Surrogate-model predictions for possibly hypothetical materials (not first-principles results)

We ran ML-r²SCAN+rVV10 on the (110) surface of AgMgInTe3 (Cc) and found that its surface formation energy is 0.40 J m-2.

We ran ML-DFT-r2SCAN on the (101) facet of iron disulfide (Pnnm) and found that its surface formation energy is 1.03 J m-2.

We ran ML-DFT-r2SCAN on the (104) surface of Ru5Be3 (P4/mmm) and found that its surface formation energy is 2.48 J m-2.

When the (100) surface of La2In3 (P4/mbm) is calculated with ML-DFT-r2SCAN, the surface formation energy is 0.88 J m-2.

We ran ML-DFT-r2SCAN on the (11-21) facet of LaIr₃Al₂ (P6/mmm) and found that its surface formation energy is 1.78 J m-2.

When the (121) facet of In₉SnTe₆ (I4/m) is calculated with ML-r²SCAN+rVV10, the surface formation energy is 0.38 J m-2.

We ran ML-DFT-r2SCAN on the (001) facet of Y₃Co₂Ag (P4/mmm) and found that its surface formation energy is 1.14 J m-2.

When the (10-1) surface of Ca2InPdSe6 (P21/c) is calculated with ML-DFT-r2SCAN, the surface formation energy is 0.43 J m-2.